Surrogate-model predictions

{"compound": "Fd-3m HfW2(110) on F-43m BeSe(110)", "method": "surrogate r2SCAN+rVV10", "remark": "this method failed a lab check: work of separation", "work of interfacial separation [J/m2]": 2.13}
{"compound": "Zr (0001) [P6₃/mmc]/Ru₇B₃ (0001) [P6₃mc]", "method": "surrogate r2SCAN+rVV10", "work of interfacial separation [J/m2]": 5.35}
{"compound": "Hf (0001)/FeB-structured TiSi (110)", "method": "surrogate r2SCAN+rVV10", "remark": "this method has passed no lab check, and failed one on pairs that react", "work of separation (WoS) [J/m2]": 3.22}
{"compound": "LiBr (100) [Fm3̄m]/XeIF₇ (001) [I4/m]", "method": "surrogate r2SCAN+rVV10", "work of interfacial separation [J/m2]": 0.16}
{"compound": "Ti₃AlC (110) [Pm3̄m]/HfO₂ (110) [Pca2₁]", "method": "surrogate r2SCAN+rVV10", "remark": "this method failed a lab check: work of separation", "work of interfacial separation [J/m2]": 2.97}
{"compound": "AuSn (101̄0) [P6₃/mmc]/GaSe (0001) [P6̄m2]", "method": "surrogate r2SCAN+rVV10", "remark": "this method failed a lab check: work of separation", "work of interfacial separation [J/m2]": 0.29}
{"compound": "P63/mmc Pt2Si3(0001) on I41md TaP(103)", "method": "surrogate r2SCAN+rVV10", "work of interfacial separation [J/m2]": 2.29}
{"compound": "Fe₃Al₂Si₄ (010) [Cmcm]/CdZnTe₂ (112) [P4̄m2] [zincblende (110)]", "method": "surrogate r2SCAN+rVV10", "remark": "this method failed a lab check: work of separation", "work of interfacial separation [J/m2]": 1.33}
{"compound": "Os (0001)/monoclinic tungsten trioxide-structured WO₃ (010)", "method": "surrogate r2SCAN+rVV10", "remark": "this method failed a lab check: a work of adhesion's change between two substrates", "work of separation (WoS) [J/m2]": 0.87}
{"compound": "P42/mnm V8N(100) on P-6m2 MoP(0001)", "method": "surrogate r2SCAN+rVV10", "work of interfacial separation [J/m2]": 5.83}
{"compound": "P21/m MoTe2(001) on P4/mcc NbTe4(100)", "method": "surrogate r2SCAN+rVV10", "work of interfacial separation [J/m2]": 0.34}
{"compound": "BaHCl (001) [P4/nmm]/MnO₂ (100) [P4₂/mnm]", "method": "surrogate r2SCAN+rVV10", "work of interfacial separation [J/m2]": 0.78}
{"compound": "I41md NbP(001) on F-43m InSb(100)", "method": "surrogate r2SCAN+rVV10", "remark": "this method failed a lab check: work of separation", "work of interfacial separation [J/m2]": 2.96}
{"compound": "Ru (101̄0) [P6₃/mmc]/W₅Si₃ (110) [I4/mcm]", "method": "surrogate r2SCAN+rVV10", "work of interfacial separation [J/m2]": 5.26}
{"compound": "ZrNi₃ (101̄0) [P6₃/mmc]/BaO₂ (110) [I4/mmm]", "method": "surrogate r2SCAN+rVV10", "remark": "this method failed a lab check: work of separation", "work of interfacial separation [J/m2]": 2.67}
{"compound": "Fe₃Al₂Si₄ (001) [Cmcm]/MoTe₂ (0001) [P6₃/mmc]", "method": "surrogate r2SCAN+rVV10", "remark": "this method failed a lab check: work of separation", "work of interfacial separation [J/m2]": 1.18}